Estimates for ideal, clean interfaces

{"formula": "TaIr₃ (100) (Pm3̄m)/Na₃OCl (100) (Pm3̄m) junction", "xc": "ML-predicted r²SCAN+rVV10", "remark": "this method failed a lab check: work of separation", "work of separation [J/m^2]": 2.31}
{"formula": "YPd₃ (111) (Pm3̄m)/TaIr₃ (111) (Pm3̄m) junction", "xc": "ML-predicted r²SCAN+rVV10", "work of separation [J/m^2]": 4.57}
{"formula": "vanadium diboride (101̄2) (P6/mmm)/tungsten monoboride (001) (I4₁/amd) junction", "xc": "ML-predicted r²SCAN+rVV10", "work of separation [J/m^2]": 4.71}
{"formula": "PrMg (110) (Pm3̄m)/silver iodide (110) (F4̄3m) junction", "xc": "ML-predicted r²SCAN+rVV10", "remark": "this method failed a lab check: work of separation", "work of separation [J/m^2]": 1.27}
{"formula": "Fddd RuAl2(111) on Fm-3m K2O(110)", "xc": "ML-predicted r²SCAN+rVV10", "work of separation [J/m^2]": 1.34}
{"formula": "germanium (110) (Fd3̄m)/selenium (101̄0) (P3₁21) junction", "xc": "ML-predicted r²SCAN+rVV10", "work of separation [J/m^2]": 0.68}
{"formula": "Al₃Sc (111)/V-ended A15-type trivanadium silicide (001)", "xc": "ML-predicted r²SCAN+rVV10", "remark": "this method has passed no lab check, and failed one on pairs that react", "work of separation [J/m^2]": 3.26}
{"formula": "Fm-3m Co2MnAl(100) on Pa-3 PtP2(100)", "xc": "ML-predicted r²SCAN+rVV10", "remark": "this method failed a lab check: work of separation", "work of separation [J/m^2]": 3.45}
{"formula": "Ti₅Si₄ (100) (P4₁2₁2)/platinum ditelluride (0001) (P3̄m1) junction", "xc": "ML-predicted r²SCAN+rVV10", "work of separation [J/m^2]": 1.81}
{"formula": "titanium (101̄0) (P6₃/mmc)/lead titanate (100) (P4mm) junction", "xc": "ML-predicted r²SCAN+rVV10", "remark": "this method failed a lab check: work of separation", "work of separation [J/m^2]": 3.41}
{"formula": "scandium antimonide (100) (Fm3̄m)/Ba₂ZnO₃ (001) (C2/c) junction", "xc": "ML-predicted r²SCAN+rVV10", "remark": "this method failed a lab check: work of separation", "work of separation [J/m^2]": 1.11}
{"formula": "zinc fluoride (100) (P4₂/mnm)/thallium bromide (110) (Pm3̄m) junction", "xc": "ML-predicted r²SCAN+rVV10", "work of separation [J/m^2]": 0.43}
{"formula": "VRh₃ (111) (Pm3̄m)/palladium (100) (Fm3̄m) junction", "xc": "ML-predicted r²SCAN+rVV10", "work of separation [J/m^2]": 4.27}
{"formula": "LaCd (110) (Pm3̄m)/strontium indate (100) (Pnma) junction", "xc": "ML-predicted r²SCAN+rVV10", "remark": "this method failed a lab check: work of separation", "work of separation [J/m^2]": 3.09}
{"formula": "dysprosium (0001) (P6₃/mmc)/Sb₂Te (0001) (P3̄m1) junction", "xc": "ML-predicted r²SCAN+rVV10", "work of separation [J/m^2]": 1.92}
{"formula": "lithium (100) (Im3̄m)/hafnium carbide (100) (Fm3̄m) junction", "xc": "ML-predicted r²SCAN+rVV10", "work of separation [J/m^2]": 1.53}
{"formula": "LaMg₂ (111) (Fd3̄m)/thallium (101̄1) (P6₃/mmc) junction", "xc": "ML-predicted r²SCAN+rVV10", "work of separation [J/m^2]": 1.68}
{"formula": "Fm-3m Pt(111) on Pca21 Bi2MoO6(120)", "xc": "ML-predicted r²SCAN+rVV10", "remark": "this method failed a lab check: work of separation", "work of separation [J/m^2]": 1.08}
{"formula": "LiAlSi (110) (F4̄3m)/lutetium stannate (110) (Fd3̄m) junction", "xc": "ML-predicted r²SCAN+rVV10", "work of separation [J/m^2]": 1.61}
{"formula": "niobium disilicide (101̄0) (P6₂22)/AlInP₂ (112) (P4̄m2) [zincblende (110)] junction", "xc": "ML-predicted r²SCAN+rVV10", "remark": "this method failed a lab check: work of separation", "work of separation [J/m^2]": 1.67}
{"formula": "Ni₃Ge (100) (Pm3̄m)/Ta₅N₆ (101̄0) (P6₃/mcm) junction", "xc": "ML-predicted r²SCAN+rVV10", "work of separation [J/m^2]": 5.23}
{"formula": "I4/mcm Ta2B(001) on Fm-3m SrO(100)", "xc": "ML-predicted r²SCAN+rVV10", "remark": "this method failed a lab check: work of separation", "work of separation [J/m^2]": 1.24}
{"formula": "Sr(001) on CaSnO3(001) (orthorhombic perovskite structure)", "xc": "ML-predicted r²SCAN+rVV10", "remark": "this method failed a lab check: a work of adhesion's change between two substrates", "work of separation [J/m^2]": 2.34}
{"formula": "Nb₃Si₂ (110) (P4/mbm)/FeCo (110) (Pm3̄m) junction", "xc": "ML-predicted r²SCAN+rVV10", "work of separation [J/m^2]": 4.43}